Estimated by a model fitted to DFT

Calculations on PdGe(101) [Pnma] deposited on Mo3Si(100) [Pm-3n] with ML-predicted r²SCAN+rVV10 yield an interface separation energy of 3.51 J/m^2. With ML-predicted r²SCAN+rVV10, we obtain for P4mm BaTiO3(100) on P63/mmc CuScO2(11-20) an interface separation energy of 1.7 J/m^2. Calculations on P63/mmc BaAgP(0001) on C2/c BiO2(111) with ML-predicted r²SCAN+rVV10 yield an interface separation energy of 1.71 J/m^2. With ML-predicted r²SCAN+rVV10, we obtain for Th2N2Te(101) [I4/mmm] deposited on Ag2BaSnS4(010) [I222] an interface separation energy of 0.63 J/m^2. With ML-predicted r²SCAN+rVV10, we obtain for HfGe2(001) [Cmcm] deposited on PtSe2(0001) [P-3m1] an interface separation energy of 0.77 J/m^2. Calculations on NbP(103) [I41md] deposited on MoSi2(110) [I4/mmm] with ML-predicted r²SCAN+rVV10 yield an interface separation energy of 2.66 J/m^2. Calculations on Mg(0001) [P63/mmc] deposited on Ni2In3(0001) [P-3m1] with ML-predicted r²SCAN+rVV10 yield an interface separation energy of 1.6 J/m^2. With ML-predicted r²SCAN+rVV10, we obtain for Ir3Si(001) [I4/mcm] deposited on Bi2GeTe4(0001) [R-3m] (remark: this method failed a lab check: work of separation) an interface separation energy of 1.7 J/m^2. With ML-predicted r²SCAN+rVV10, we obtain for Y2Ti2O7(100) [Fd-3m] deposited on BeO(11-20) [P63mc] an interface separation energy of 0.95 J/m^2. Calculations on Pm-3m ZrRu(110) on Cmce CoGe2(201) with ML-predicted r²SCAN+rVV10 yield an interface separation energy of 3.49 J/m^2. Calculations on I4/mmm NbPd3(112) on P-3m1 Ti2O(01-11) with ML-predicted r²SCAN+rVV10 yield an interface separation energy of 3.56 J/m^2. With ML-predicted r²SCAN+rVV10, we obtain for Ir(111) [Fm-3m] deposited on Co2MnGa(111) [Fm-3m] an interface separation energy of 5.39 J/m^2. Calculations on Ta3AlC2(0001) [P63/mmc] deposited on TlAlF4(001) [P4/mmm] with ML-predicted r²SCAN+rVV10 (remark: this method failed a lab check: work of separation) yield an interface separation energy of 0.62 J/m^2. With ML-predicted r²SCAN+rVV10, we obtain for ThNi2(10-11) [P6/mmm] deposited on Sc5Ge3(0001) [P63/mcm] an interface separation energy of 2.37 J/m^2. Calculations on P3221 SiO2(10-10) on P212121 Ag2GeO3(010) with ML-predicted r²SCAN+rVV10 yield an interface separation energy of 2.66 J/m^2. With ML-predicted r²SCAN+rVV10, we obtain for Mo2B(101) [I4/mcm] deposited on Pd(111) [Fm-3m] an interface separation energy of 4.65 J/m^2.